Estimated by a model fitted to DFT

At the ML-estimated r2SCAN+rVV10 level, the Bi₄O₇ (100)/trigonal Pr₂O₃ (0001) interface shows a work of separation per unit area of 1.7 J/m^2.
At the ML-estimated r2SCAN+rVV10 level, the ZnO₂H₂ (001)/Na₂Te (110) interface shows a work of separation per unit area of 0.9 J/m^2.
According to ML-estimated r2SCAN+rVV10, the PtSe₂ (0001)/BaAg₂ (112) interface has a work of separation per unit area of 1.1 J/m^2.
At the ML-estimated r2SCAN+rVV10 level, the Pd₂Ge (10-10)/LaVO₄ (010) interface (remark: this method failed a lab check: work of separation) shows a work of separation per unit area of 0.7 J/m^2.
According to ML-estimated r2SCAN+rVV10, Fd-3m NdMg2(111) on Im-3m Na(111) has a work of separation per unit area of 1 J/m^2.
At the ML-estimated r2SCAN+rVV10 level, the VTc (111)/Ho (10-10) interface shows a work of separation per unit area of 3.9 J/m^2.
At the ML-estimated r2SCAN+rVV10 level, Pnma PdSi(011) on P63/mmc Ti2InN(0001) shows a work of separation per unit area of 3.9 J/m^2.
At the ML-estimated r2SCAN+rVV10 level, Al (111) on a SnO2-ended BaSnO₃ (001) substrate (remark: this method failed a lab check: a work of adhesion's change between two substrates) shows an interface separation energy of 2.1 J/m^2.
According to ML-estimated r2SCAN+rVV10, the PrCd (111)/tetragonal YSi₂ (001) interface has a work of separation per unit area of 2.2 J/m^2.
At the ML-estimated r2SCAN+rVV10 level, Ca(111) on LiYF4(112) (scheelite structure) (remark: this method failed a lab check: a work of adhesion's change between two substrates) shows an interface separation energy of 0.6 J/m^2.
At the ML-estimated r2SCAN+rVV10 level, the VTc (111)/SrAgP (10-12) interface (remark: this method failed a lab check: work of separation) shows a work of separation per unit area of 2.4 J/m^2.
At the ML-estimated r2SCAN+rVV10 level, the YMg (110)/NdPt₂ (100) interface shows a work of separation per unit area of 3.1 J/m^2.